Estimated by a model fitted to DFT

1. Au, vacancy-assisted diffusion of substitutional La on Au sites: ML-r2SCAN meta-GGA migration barrier 1.66 eV
2. CdTe, interstitial Mn (Mn_i) diffusion, neutral: surrogate r2SCAN meta-GGA migration barrier 0.57 eV